Learned estimates of DFT results for real and hypothetical materials (not simulated directly).

| Formula | Symmetry | System | Theory | Remark | Result |
|---|---|---|---|---|---|
| Cl20Ga8IrPu3 | Pnma | - | ML-HSE | - | predicted VBM–CBM gap 2.53 eV |
| largely disordered Mo3Ca on amorphous ZrO2 | - | - | ML-r²SCAN | a learned potential made the glass; this method failed a lab check | effective workfunction Φ_eff 3.55 eV |
| Si0.75Ge0.125Sn0.125/Si1−xGex (x = 0.25) interface (substrate: Si0.95Ge0.05(001)) | - | - | ML-HSE06 + SOC | this method failed a lab check | CBO (second layer relative to the first layer) 0.08 eV |
| Zn2ScCr3S8 | R-3m | (0001) surface, from the bulk band edges | ML-HSE | - | ionization potential (IP) 5.93 eV |
| non-crystalline Ge0.05Sb0.31Se0.21S0.43 | - | - | ML-r²SCAN | a learned potential made the glass | static dielectric constant ε0 18.6 |
| InKTe2(10-14) surface | R-3m | - | ML-r2SCAN+rVV10 | - | ionization potential (IP) 4.75 eV |
| In0.4375Al0.125Ga0.4375P/In0.6875Ga0.3125As0.5625P0.4375 interface (substrate: GaAs(001)) | - | - | ML-HSE06 + SOC | this method failed a lab check | VBO (first layer relative to the second layer) -0.53 eV |
| BaSrIn2Se5 | P21/c | (10-4) surface | ML-r²SCAN | - | ionization potential (IP) 5.22 eV |
| IrSe2 | P-3m1 | - | ML-rev-vdW-DF2 | - | predicted VBM–CBM gap 0.00 eV |
| Bi2InSbY5 | P-42_1m | - | ML-r2SCAN+rVV10 | - | predicted VBM–CBM gap 0.00 eV |
| InxGa1−xP (x = 0.5)/InxGa1−xP (x = 0.875) interface (substrate: In0.0625Ga0.9375As(001)) | - | - | ML-HSE06 + SOC | this method failed a lab check | VBO (first layer relative to the second layer) -0.12 eV |
| Y4SnTe2Se | P2/m | (100) surface | ML-r2SCAN+rVV10 | - | work function 3.39 eV |
| rhombohedral IrF3(01-12)/monoclinic InTaO4(010) heterojunction | - | - | ML-r2SCAN+rVV10 with HSE06 band edges | - | VBO (film relative to the substrate) 1.60 eV |
| O15S3Te2Zn5 | P6_3 | - | ML-r²SCAN | - | predicted VBM–CBM gap 4.27 eV |
| Ge2V(11-20) surface | P6_222 | - | ML-r²SCAN | - | surface energy 1.36 J/m^2 |
| Cr3Sc/a-Al2O3 | - | - | ML-r²SCAN | a learned potential made the glass; this method failed a lab check | effective workfunction Φ_eff 3.52 eV |
| Cd(0001) on CaZrO3(001) (orthorhombic perovskite structure) | - | - | ML-r2SCAN+rVV10 with HSE06 band edges | - | n-type barrier height 1.79 eV |
| Hf3MoO9 | P-1 | - | ML-r²SCAN | - | predicted VBM–CBM gap 2.44 eV |
| monolayer Bi2Te3 on ZrC(100) | - | - | ML-r2SCAN+rVV10 with HSE06 band edges | this method failed a lab check | n-type barrier height -0.75 eV |
| single-layer MoTe2/NiSi2(110) | - | - | ML-r2SCAN+rVV10 | - | unrelaxed work of separation W_sep 0.40 J/m^2 |
| La(SO4)(OH) | Pnma | - | ML-r²SCAN | - | electron band mass 21.7 m_e |
| Ga4In2P6Sn3 | Imm2 | - | ML-r2SCAN+rVV10 | - | plasma energy 2.16 eV |
| CeGeO(130) surface | Cmcm | - | ML-r²SCAN | - | work function 3.25 eV |
| Cr5F30Li4(10-1) surface | P-1 | - | ML-r2SCAN+U+rVV10 | - | surface energy 0.20 J/m^2 |